| compound | space group | case | theory | remark | result |
|---|---|---|---|---|---|
| scandium yttrium telluride (ScY3Te6) | R-3m, No. 166 | (10-11) facet, from the bulk band edges | ML-r2SCAN+rVV10 | - | ionization potential 5.43 eV |
| glassy Sc2O3-doped HfO2 (13 mol% Sc2O3) | - | - | ML-r2SCAN with HSE06's shift | a learned potential made the glass; this method failed a lab check | predicted E_Tauc 5.45 eV |
| intermetallic Ta2Pd9Ag | P4/mmm, No. 123 | - | ML-r²SCAN | - | shear elastic modulus 84 GPa |
| intermetallic Ni3Al | Fm-3m, No. 225 | Ni vacancy migration, path: the easiest | ML-r2SCAN on a learned potential's paths | - | activation energy for migration 0.91 eV |
| ZrBi7Sb7S23 | P-1 | Bi and Sb on each other's sites, charge: 0 | ML-r2SCAN+rVV10 | - | formation energy of a close antisite pair -0.08 eV |
| calcium zirconium iridium oxide (CaZrIrO6) | P-31c, No. 163 | iridium–zirconium anti-site defect pair, charge: 0 | ML-r²SCAN | - | formation energy of a close antisite pair 1.57 eV |
| indium rhodium oxide (InRhO3) | R-3, No. 148 | (10-14) facet, from the bulk band edges | ML-HSE | - | ionization potential 6.79 eV |
| Cs3MoWBrO7 | P21, No. 4 | - | ML-r²SCAN | - | m_e* 15.5 m_0 |
| glassy SrO/La2O3-doped HfO2 (4.1 mol% SrO and 3.6 mol% La2O3) | - | - | ML-r2SCAN+rVV10 | a learned potential made the glass | material density 9.03 g/cm^3 |
| barium samarium gallium sulfide (Ba3SmGaS6) | R-3c, No. 167 | - | ML-r2SCAN+rVV10 | - | effective mass (holes) 1.82 m_0 |
| glassy Si0.86Sc0.14O1.48N0.3 | - | - | ML-r²SCAN | a learned potential made the glass | predicted bandgap with tail states 3.52 eV |
| IrP2O5 | P-1 | - | ML-GW (G0W0 from r2SCAN) | - | predicted bandgap 3.39 eV |
| amorphous As29Ge44S14Se13 | - | - | ML-r2SCAN+rVV10 | a learned potential made the glass | elastic modulus (E) 41.1 GPa |
| glassy Si0.68Al0.19Ca0.13O0.32N0.97 | - | - | ML-r²SCAN | a learned potential made the glass | static dielectric constant 9.4 |
| lithium indium phosphide (LiInP) | P-3m1, No. 164 | temperature: 300 | ML-r²SCAN | - | isotropic average of the lattice thermal conductivity tensor at 300 K without isotopic disorder (phonon Boltzmann equation, r2SCAN meta-GGA) 6.7 W/mK |
| tungsten molybdenum nickel boride (WMoNiB2) | Imm2, No. 44 | - | ML-r²SCAN | - | formation energy -0.44 eV per atom |